Estimates, from a fitted model

Columns: ML-estimated thermal conductivity k [W/(m K)]; ML-estimated Debye θ [kelvin]
SmAuBi₂ = 19 150
PNiMn = 6.9 410
K3Na2PrI2Cl6 = 0.53 180
CaCoAs = 3.4 310
TiIr₀.₅Ag₁.₅P₂ = 3.8 290
Sn₃Cr₃Sb₄ = 4.3 230
Mg₀.₉Ba₀.₁O = 6.4 710
Pd₃Eu₂Se₂ = 1.3 200
Ga0.1In0.9Sb = 5.7 210
Yb₂MnO₄ = 4.4 370
SiSnTe₃ = 1.3 150
NiNbS = 5.2 350
Ho4Si3O12 = 4.0 470
Hf₅InSb₃ = 6.8 250
Zr₃Sb₄Ru₃ = 3.9 310
CsRe₉Br₂₇ = 0.77 110
Al₂La₆S₁₄Si = 1.2 300
MgSe0.1S0.9O4 = 4.0 580
Cu₃NbS₃.₄₁Se₀.₅₉ = 2.8 290
ZnCa₂As₂ = 2.1 330
S₀.₀₅Te₀.₉₅ = 1.3 150
ScAsSe₄ = 1.7 200
Sc₀.₀₃Al₀.₉₇N = 35 930
Ge0.74Pb0.26 (Fd-3m) = 5.2 240